Estimated by a model fitted to DFT

Calculations on Pm-3m LaPb3(100) on P6/mmm SrAg5(0001) with ML-r²SCAN+rVV10 yield a separation work of 1.49 J/m².
Calculations on Pnma IrSi(011) on P4/nmm PbClF(001) with ML-r²SCAN+rVV10 (remark: this method failed a lab check: work of separation) yield a separation work of 0.41 J/m².
Calculations on Pb(001) on LiCl(110) (rock salt structure) with ML-r²SCAN+rVV10 (remark: this method failed a lab check: a work of adhesion's change between two substrates) yield an ideal work of separation (W_sep) of 0.27 J/m².
With ML-r²SCAN+rVV10, we obtain for a V₆Si₅(010) [Ibam]/Li(100) [Im-3m] stack a separation work of 2.14 J/m².